{"compound": "SrCaZnSbAs", "space_group": "Cmc21", "system": "(130) surface, from the bulk band edges", "method": "ML-HSE06", "ionization energy [eV]": 3.3}
{"compound": "SiO₂/HfO₂ (amorphous, oxide dipole layer with Te/Y = 75/25)", "method": "ML-r2SCAN", "remark": "a learned potential made the glass; this method failed a lab check; the HfO2 is largely crystalline", "threshold shift [V]": -0.69}
{"compound": "monoclinic As4 Cu1 Ni1 S12", "space_group": "C2, monoclinic", "method": "ML-r2SCAN, quasi-harmonic to first order", "mean linear thermal expansion at 300 K by r2SCAN [10⁻⁶/K]": 15}
{"compound": "monoclinic lithium aluminium sulfate", "space_group": "C2/m, monoclinic", "method": "ML-r2SCAN", "hole mass [m_e]": 2.5}
{"compound": "Al₃₁.₇B₆.₁Ga₂.₈O₅₆.₄N₃ glass", "method": "ML-r2SCAN", "remark": "a learned potential made the glass", "static dielectric constant": 8}
{"compound": "Cu2HgGeS4", "space_group": "I-42m", "system": "interstitial U", "method": "an ML model of the study of a defect (r2SCAN, against HSE06's band edges)", "remark": "further charges may be stable", "defect's formation energy in mid-gap, under the growth that favours it [eV]": 3.6}
{"compound": "monoclinic Ca₃HfZr₂N₆ (calcium hafnium zirconium nitride)", "space_group": "C2/m, monoclinic", "system": "Nb dopant on a Hf site, growth conditions giving the lowest defect formation energy", "method": "ML-r2SCAN with HSE06 band edges", "remark": "further charges may be stable", "formation energy with Fermi level in mid gap [eV]": -0.4}
{"compound": "ZrIrAl5", "space_group": "P4/mmm", "method": "ML-r2SCAN", "bulk modulus [GPa]": 127}
{"compound": "monoclinic Ag2 Ba1 Se7 Te2", "space_group": "P2/c, monoclinic", "method": "ML-HSE06", "estimated band gap [eV]": 0.9}
{"compound": "VPd₂/CdSe(0001) Schottky junction", "method": "ML-r2SCAN", "interface energy [J/m²]": 0.6}
{"compound": "ZrTe₃/In₂AsP(110) Schottky junction", "method": "ML-r2SCAN", "interface energy [J/m²]": 0.4}
{"compound": "cubic metallic silver", "space_group": "Fm3̄m, cubic", "system": "Sn at infinite dilution", "method": "ML-r2SCAN", "heat of solution from its element [eV]": 0.0}
{"compound": "orthorhombic intermetallic CaMg₂Al₉", "space_group": "Pmm2, orthorhombic", "method": "ML-r2SCAN", "estimated band gap [eV]": 0.0}
{"compound": "tetragonal Rb₂HgO₂(001)/trigonal SiO₂(011̄1) junction, coincidence cell 3", "method": "ML-r2SCAN+rVV10 with HSE06 band edges", "valence offset (film less substrate) [eV]": 6.2}
{"compound": "SrAg2GeSi", "space_group": "I4mm", "system": "(105) surface", "method": "ML-r2SCAN", "surface energy [J/m2]": 0.9}
{"compound": "monoclinic intermetallic Li₅Ir₄Co", "space_group": "P2/m, monoclinic", "method": "ML-r2SCAN+rVV10, from the Fermi surface", "mean plasma frequency [eV]": 5.3}
{"compound": "Na in Al at 800 K", "method": "ML-r2SCAN", "free energy of segregation to grain boundaries [eV]": -0.8}
{"compound": "tetragonal Ga2 Ge1 Se1", "space_group": "I4̄2d, tetragonal", "method": "ML-r2SCAN and r2SCAN+rVV10", "electronic permittivity": 12}
{"compound": "cubic Ca4 O3 Se1", "space_group": "P4̄3m, cubic", "system": "Se on the Ca site", "method": "ML-r2SCAN+rVV10 with HSE06 band edges", "remark": "further charges may be stable", "transition level above valence band (+1/0) [eV]": 1.1}
{"compound": "TaAl₃/InGaAs₂(001) Schottky junction", "method": "ML-r2SCAN with HSE06 band edges", "remark": "this method failed a lab check", "electron barrier [eV]": -0.2}
{"compound": "monoclinic AgTiO₂ (silver titanium oxide)", "space_group": "C2/m, monoclinic", "method": "ML-r2SCAN+U", "estimated band gap [eV]": 0.0}
{"compound": "monoclinic NaSrF₄ (sodium strontium fluoride)", "space_group": "P2₁/c, monoclinic", "method": "ML-HSE06", "estimated band gap [eV]": 3.5}
{"compound": "tetragonal Nb₄N₅(001)/cubic SrF₂(111) stack, coincidence cell 2", "method": "ML-r2SCAN+rVV10", "remark": "this method failed a lab check", "work of separation [J/m²]": 0.7}
{"compound": "monolayer ZrS₂/Mg(0001)", "method": "ML-r2SCAN+rVV10 with HSE06 band edges", "remark": "this method failed a lab check", "electron barrier [eV]": 0.3}
{"compound": "triclinic Sr₄Hf₃SnO₁₂ (strontium hafnium tin oxide)", "space_group": "P1̄, triclinic", "system": "vacant O site", "method": "ML-r2SCAN with HSE06 band edges", "remark": "further charges may be stable", "transition level above valence band (+1/0) [eV]": 3.0}
{"compound": "rock-salt TbAs(100)/orthorhombic CaTi₂O₄(021) stack", "method": "ML-r2SCAN+rVV10", "remark": "this method failed a lab check", "work of separation [J/m²]": 1.5}
{"compound": "lanthanum-germanium-selenium glass (38 at.% La, 40 at.% Ge and 22 at.% Se)", "method": "ML-r2SCAN", "remark": "a learned potential made the glass", "static dielectric constant": 24}
{"compound": "Gd2W3O12", "space_group": "Pbcn", "method": "ML-r2SCAN+U", "shear modulus [GPa]": 14}
{"compound": "Cu2HfSe3", "space_group": "P21/m", "system": "(100) surface", "method": "ML-r2SCAN+rVV10", "surface energy [J/m2]": 0.2}
{"compound": "Ba2AgZn", "space_group": "Amm2", "system": "Zn migration by the vacancy mechanism, path: the easiest", "method": "ML-r2SCAN on a learned potential's paths", "migration barrier [eV]": 0.8}
{"compound": "Zr7SiN4", "space_group": "C222", "system": "(100) surface", "method": "ML-r2SCAN+rVV10", "work function [eV]": 3.4}
{"compound": "rutile-type GeO₂(101) with a Pd(001) overlayer", "method": "ML-r2SCAN+rVV10 with HSE06 band edges", "electron barrier [eV]": 1.0}